# Machine-learning estimates for possibly hypothetical materials

When a fluorine atom occupying a selenium lattice site in monoclinic CdZn2Se3 in Cc, no. 9 is calculated with an ML model of the study of a defect (r2SCAN+rVV10, against HSE06's band edges, with one trapped carrier's self-interaction removed) (remark: further charges may be stable), the defect formation energy at mid-gap under the most favorable growth conditions is 1.00 eV.
When a nitrogen atom occupying an oxygen lattice site in trigonal gallium orthophosphate (GaPO4) in P3121, no. 152 (in the growth limit that most favours this defect) is calculated with ML-r2SCAN with HSE06 band edges (remark: further charges may be stable), the ΔH_f (E_F = E_VBM + E_g/2) is 2.51 eV.
When an interstitial hydrogen atom in tetragonal MgHg4Te5 in I-4m2, no. 119 is calculated with an ML model of the study of a defect (r2SCAN+rVV10, against HSE06's band edges) (remark: further charges may be stable), the defect formation energy at mid-gap under the most favorable growth conditions is 1.30 eV.
We ran ML-r2SCAN with HSE06 band edges on Cr on Al's site in AlN in Fm-3m (in the growth that favours it most) (remark: further charges may be stable) and found that its ΔH_f (E_F = E_VBM + E_g/2) is 0.39 eV.
When an antimony interstitial in tetragonal In2AlSb3 in I-4m2, no. 119 (in the growth limit that most favours this defect) is calculated with ML-r2SCAN+rVV10 with HSE06 band edges (remark: further charges may be stable), the ΔH_f (E_F = E_VBM + E_g/2) is 2.71 eV.
We ran ML-r2SCAN with HSE06 band edges on Fe on Al's site in FeAlO4 in P21/c (in the growth that favours it most) (remark: further charges may be stable) and found that its ΔH_f (E_F = E_VBM + E_g/2) is -0.01 eV.
We ran ML-r2SCAN with HSE06 band edges on N on O's site in CuRhO2 in R-3m (in the growth that favours it most) (remark: further charges may be stable) and found that its ΔH_f (E_F = E_VBM + E_g/2) is 1.98 eV.
We ran ML-r2SCAN with HSE06 band edges on a gallium-on-cadmium antisite in tetragonal CdGa2SiP4 in P-42m, no. 111 (in the growth limit that most favours this defect) (remark: further charges may be stable) and found that its ΔH_f (E_F = E_VBM + E_g/2) is -0.03 eV.